Approximate values: calculated results with some random noise added.

At the approximate HSE level, the (-1/-2) double acceptor level above the valence band for a defect pair of substitutional N on the O site and substitutional Al on the Ge site in rutile GeO2 (P42/mnm, no. 136) is 2.96 eV.
The table lists the approximate r²SCAN (+4/+3) transition level above the valence band for a defect pair of substitutional N on the C site and substitutional Cl on the C site in 4H-SiC (P63mc, no. 186) (remark: Cl_C–N_C(+4) may not be converged) as about 0.09 eV.
The (-1/-2) double acceptor level above the valence band for a defect pair of substitutional Zn on the Al site and substitutional Ti on the Al site in alpha-Al2O3, according to approximate HSE, is 6.4 eV.
Based on approximate PBE0, the (+1/0) donor level above the valence band for a defect pair of substitutional F on the O site and substitutional C on the Al site in alpha-Al2O3 (remark: C_Al–F_O can rearrange into a lower defect) is estimated at 5.4 eV.
In the case of a defect pair of substitutional Sr on the Hf site and substitutional F on the O site in ZrHfO4 (Pc, no. 7, chemically ordered alloy) (remark: the host may rearrange around F_O–Sr_Hf(+1)), the (+1/-1) transition level above the valence band from approximate HSE is about 1.3 eV.
Entry for a defect pair of a vacancy on the In sublattice and substitutional Si on the In site in zinc-blende InP (F-43m, no. 216) (remark: Si_In–v_In(+1) can rearrange into a lower defect; the host may rearrange around Si_In–v_In(+1); Si_In–v_In can rearrange into a lower defect): approximate HSE (+1/0) donor level above the valence band = about 0.20 eV.
In approximate r²SCAN, the (+1/-1) transition level above the valence band associated with a defect pair of a vacancy on the As sublattice and substitutional In on the Ga site in cubic GaAs is 0.26 eV.
Property: acceptor ionization energy (0/-1); system: substitutional Mg on the Hf site in ZrHfO4 (Pc, no. 7, chemically ordered alloy) (remark: the host may rearrange around Mg_Hf(0)); approximate PBE0 value: 1.56 eV.
The value we adopt for the approximate r²SCAN (-1/-3) transition level above the valence band of Ba on Hf's site next to Lu on Hf's site in monoclinic HfO2 (P21/c) (remark: the host may rearrange around Ba_Hf–Lu_Hf(-1)) is about 1.4 eV.
Approximate PBE0 puts the (+1/0) donor level above the valence band for a defect pair of substitutional Zr on the Si site and substitutional Ga on the Si site in α-quartz SiO2 (remark: the host may rearrange around Ga_Si–Zr_Si(+1)) at 0.8 eV.
Checked the approximate r²SCAN acceptor ionization energy (0/-1) for a Ge-vacancy complex in cubic diamond (C) and got 0.98 eV.
The value we adopt for the approximate PBE0 (-2/-3) triple acceptor level above the valence band of a defect pair of a vacancy on the O sublattice and substitutional Ba on the Hf site in monoclinic HfO2 (P21/c, no. 14) is 5.71 eV.
The approximate PBE0 result for the (0/-2) transition level above the valence band of a defect pair of substitutional Sc on the Hf site and substitutional Al on the Zr site in ZrHfO4 (Pc, no. 7, chemically ordered alloy) (remark: the host may rearrange around Al_Zr–Sc_Hf(0); Al_Zr–Sc_Hf can rearrange into a lower defect) is 1.67 eV.
As for a defect pair of substitutional Li on the Ga site and substitutional Li on the Ga site in monoclinic Ga2O3, the (-1/-3) transition level above the valence band with approximate HSE comes out at 2.01 eV.
Here the (+1/0) donor level above the valence band for a defect pair of a Se substitutional and an As substitutional in diamond cubic Si is given by approximate HSE as about 0.77 eV.
